Machine-learning estimates, not calculations

formula & space group & system & functional & remark & result \\
\hline
monoclinic Ga2O3 & - & Ca at a Ga site paired with a Mg atom occupying a Ga site & surrogate HSE06 & - & charge-conserving binding energy for Ca_Ga(-1) + Mg_Ga(-1) → Ca_Ga–Mg_Ga(-2) -0.47 eV \\
α-quartz SiO2 & - & 1NN complex of the C_i defect with Cd on the Si sublattice & surrogate HSE06 & - & pair binding energy (Cd_Si(-1) + C_i(+1) → Cd_Si–C_i(0)) 3.67 eV \\
cubic Y2O3 & Ia-3 & complex of a missing Y atom and a Mn interstitial & estimated HSE06 & - & fixed-charge binding energy for v_Y(-3) + Mn_i(0) → v_Y–Mn_i(-3) 0.94 eV \\
zinc-blende InP & - & complex of titanium at an indium site and an Y_In substitution & ML-HSE06 & - & binding energy for all-neutral constituents 0.03 eV \\
anatase TiO2 & - & N_O-Si_Ti complex & ML-predicted HSE06 & shallow levels aren't counted & transition level above valence band (+5/-1) 2.3 eV \\
InGaZnO4 & - & interstitial H carrying total charge -1, ordered crystalline & estimated r2SCAN & - & migration enthalpy 0.84 eV \\
4H-SiC & - & 1NN complex of the Co interstitial with an interstitial Cu atom & ML-predicted HSE06 & shallow levels aren't counted & E(+3/+2) − E_VBM 0.04 eV \\
zinc-blende CdTe & - & Al on Cd's site next to F on Te's site & estimated HSE06 & - & neutral binding energy 0.72 eV \\
HfZrO4 & Pc & nearest-neighbour pair of substitutional P on the Hf site and substitutional Be on the Zr site, an ordered alloy & surrogate HSE06 & - & binding energy (positive if they attract) (Be_Zr(+1) + P_Hf(+1) → Be_Zr–P_Hf(+2)) 0.89 eV \\
zinc-blende SiGe & - & S_Si substitutional defect immediately neighbouring a single Be atom replacing Ge, an ordered alloy & ML-predicted HSE06 & - & binding energy at E_F = mid-gap 1.7 eV \\
MgO & Fm-3m & interstitial O atom in the first coordination shell of Ti on the Mg sublattice & ML-estimated HSE06 & - & binding energy for E_F pinned at the valence band's top -0.76 eV \\
NiSi2 & Fm-3m & Sn_Ni with a neighbouring V_Ni, fluorite-type & ML-predicted r2SCAN & - & energy barrier for diffusion (excluding formation) 3.54 eV \\
monoclinic ZrO2 & - & Li at a site normally held by Zr paired with As on the Zr sublattice at nearest-neighbour distance & estimated HSE06 & shallow levels aren't counted & transition level above valence band (-4/-6) 5.14 eV \\
monoclinic HfO2 & P21/c & substitutional F on the O sublattice next to La replacing a Hf atom & estimated HSE06 & - & reaction energy gain for F_O(-1) + La_Hf(-1) → F_O–La_Hf(-2) 0.54 eV \\
diamond cubic Si & Fd-3m & substitutional Pt on the Si site as a nearest neighbour of interstitial Fe & ML-estimated HSE06 & - & energy lowering upon pairing, Pt_Si(0) + Fe_i(0) → Pt_Si–Fe_i(0) 0.99 eV \\
CuAu-I ordered InGaAs2 & P-4m2 & interstitial C atom immediately neighbouring Ca substituting for Ga, an ordered alloy & surrogate HSE06 & - & binding energy of the -1 complex 0.36 eV \\